Surrogate-model predictions

Crystal  Symmetry  System  Method  Result
3C-SiC  F-43m  vacancy-assisted diffusion of substitutional molybdenum on silicon sites, q=+2  ML-estimated DFT (r2SCAN)  migration barrier 5.1 eV
α-Al$_2$O$_3$  R-3c  arsenic replacing oxygen next to zinc replacing aluminum  ML-hybrid DFT (HSE06)  binding energy (positive means attraction) for ($\mathrm{As_{O}}$–$\mathrm{Zn_{Al}}$)$^{•••••}$ formed from $\mathrm{As_{O}}^{••••}$ + $\mathrm{Zn_{Al}}^{•}$ 2.87 eV
monoclinic HfO2  P21/c  Nb on Hf's site next to Si on O's site  ML-predicted hybrid DFT (HSE06)  binding energy (positive means attraction) for neutral defects 1.74 eV
Si  Fd-3m  Ta migration by the interstitial mechanism, diamond-cubic, charge -1  estimated DFT (r2SCAN)  migration barrier 2.31 eV